Surrogate-model predictions

Task: estimate the ML-predicted HSE06 result for the nearest-neighbour configuration of P occupying one Al site and a single Si atom replacing O in alpha-Al2O3 (space group R-3c) (remark: shallow levels aren't counted).
Answer: transition level below conduction band (-2/-4) 1.12 eV

Q: What does estimated HSE06 give for the F_N-Ta_Ga complex in wurtzite GaN (remark: shallow levels aren't counted)?
A: The position of the +4/+2 level above the VBM is 1.36 eV.

Q: What does ML-estimated HSE06 give for Ti substituting for B and the B_N substitutional defect side by side in h-BN (remark: shallow levels aren't counted)?
A: The transition level above valence band (+1/0) is 1.94 eV.

Task: estimate the ML-estimated HSE06 result for a complex of indium on the hafnium site and lanthanum at a hafnium site in monoclinic HfO2.
Answer: binding energy for E_F pinned at the conduction band's bottom -0.06 eV

Task: estimate the ML-predicted HSE06 result for a complex of an iodine atom occupying an oxygen site and indium on the tin site in litharge-type SnO.
Answer: binding energy (positive if they attract) (between neutral defects) 1.02 eV

Task: estimate the ML-predicted HSE06 result for Al substituting for Zn as a nearest neighbour of one S atom in place of a host O atom in wurtzite ZnO (space group P63mc).
Answer: defect-pair binding energy for Al_Zn(+1) + S_O(0) → Al_Zn–S_O(+1) -0.33 eV

Q: What does surrogate r2SCAN give for interstitial Be in charge state 0 in CdTe (space group F-43m) (zinc-blende)?
A: The migration enthalpy is 0.64 eV.

Task: estimate the ML-estimated HSE06 result for the Te_As substitutional defect adjacent to an interstitial K atom in cubic GaAs.
Answer: binding energy with pair and constituents neutral -0.2 eV

Task: estimate the ML-estimated HSE06 result for a single C interstitial next to the Cd_Si substitutional defect in β-Si3N4 (remark: shallow levels aren't counted).
Answer: ε(-1/-2) − E_V 3.49 eV

Q: What does ML-HSE06 give for F at an O site paired with a Na_Si substitution in alpha-quartz SiO2 (space group P3221) (remark: shallow levels aren't counted)?
A: The transition level below conduction band (+1/0) is 6.65 eV.

Task: estimate the ML-predicted HSE06 result for migration of interstitial La in CaF2 (space group Fm-3m) (fluorite-type, charge +3).
Answer: energy barrier for diffusion (excluding formation) 2.88 eV

Q: What does ML-predicted HSE06 give for Ca in place of one In atom next to a Cr interstitial in ZB InP (remark: shallow levels aren't counted)?
A: The transition level above valence band (+1/0) is 0.8 eV.

Q: What does ML-estimated HSE06 give for substitutional Re on the Mo sublattice paired with a N_i interstitial in bulk 2H-MoS2?
A: The binding energy with the Fermi level at mid-gap is 0.65 eV.

Task: estimate the ML-predicted HSE06 result for the V_Ga-F_i pair in beta-Ga2O3 (remark: shallow levels aren't counted).
Answer: ε(0/-2) − E_V 1.99 eV

Q: What does ML-predicted HSE06 give for Na substituting for Ga in the first coordination shell of a vacancy on the Zn sublattice in InGaZnO4 (space group P2/m) (an ordered alloy)?
A: The neutral complex dissociation energy is 2.27 eV.

Task: estimate the ML-HSE06 result for a Li atom at an interstitial site beside F at an As site in CuAu-I ordered InGaAs2 (an ordered alloy).
Answer: pair binding energy for a Fermi level at the valence band's top -0.41 eV

Q: What does surrogate HSE06 give for the In_Hf-Ni_i complex in zircon-type HfSiO4 (remark: shallow levels aren't counted)?
A: The +1/0 thermodynamic level (from VBM) is 2.98 eV.

Q: What does estimated r2SCAN give for Zr-site Fe with an adjacent Zr vacancy, q = 0 in monoclinic ZrO2?
A: The activation energy for migration is 2.89 eV.

Q: What does surrogate HSE06 give for Br migration by the interstitial mechanism in ZnSe (space group F-43m) (zinc-blende, charge -1)?
A: The migration barrier is 0.78 eV.

Task: estimate the estimated r2SCAN result for O hopping via vacancies in TiN (space group Fm-3m) (rock-salt, on Ti's site, paired with a vacancy of Ti).
Answer: migration barrier 4.12 eV

Task: estimate the estimated HSE06 result for substitutional Mo on the Al site with F at a site normally held by As as its nearest neighbour in zinc-blende AlAs (remark: shallow levels aren't counted).
Answer: +3/+2 ionization level above the VBM 0.23 eV

Q: What does estimated HSE06 give for substitutional La on the Si sublattice diffusing with a Si vacancy [+3] in SiC (3C)?
A: The migration barrier is 6.36 eV.

Task: estimate the ML-r2SCAN result for Re(In) diffusing via V(In), q = +1 in bixbyite In2O3.
Answer: migration barrier 3.33 eV

Q: What does estimated HSE06 give for As on Ge's site next to C on Si's site in zinc-blende SiGe (an ordered alloy) (remark: shallow levels aren't counted)?
A: The transition level below conduction band (0/-1) is 0.14 eV.

Q: What does estimated HSE06 give for S on O's site next to W on Cu's site in cuprite (Cu2O) (remark: shallow levels aren't counted)?
A: The +1/0 thermodynamic level (from VBM) is 1.42 eV.

Q: What does estimated HSE06 give for a pair made of a Si interstitial and vanadium at an interstitial site in Si?
A: The binding energy (positive if they attract) (Si_i(-1) + vanadium_i(0) → Si_i–vanadium_i(-1)) is 2.45 eV.

Task: estimate the estimated HSE06 result for interstitial Ni in the first coordination shell of the F interstitial in diamond-cubic Ge (space group Fd-3m).
Answer: fixed-charge binding energy for F_i(-1) + Ni_i(0) → F_i–Ni_i(-1) 0.23 eV

Task: estimate the ML-predicted HSE06 result for Ga on Zr's site next to interstitial Na in HfZrO4 (space group Pc) (an ordered alloy).
Answer: binding energy of the pair in charge state +1 0.45 eV

Task: estimate the estimated HSE06 result for Ga on O's site next to S on O's site in rhombohedral LaAlO3 (space group R-3c) (remark: shallow levels aren't counted).
Answer: transition level above valence band (+1/0) 3.09 eV

Q: What does estimated HSE06 give for the In_Ga-Si_Ga complex in 3C-GaP?
A: The binding energy (positive if they attract) (In_Ga(0) + Si_Ga(+1) → In_Ga–Si_Ga(+1)) is 0.05 eV.

Q: What does ML-HSE06 give for the Si_W-Fe_i pair in bulk 2H-WSe2?
A: The complex binding energy with E_F at mid-gap is 1.62 eV.

Q: What does ML-estimated HSE06 give for the Al_Zn-N_i complex in zinc-blende ZnS (space group F-43m)?
A: The energy gain upon Al_Zn(+1) + N_i(-1) → Al_Zn–N_i(0) is 1.04 eV.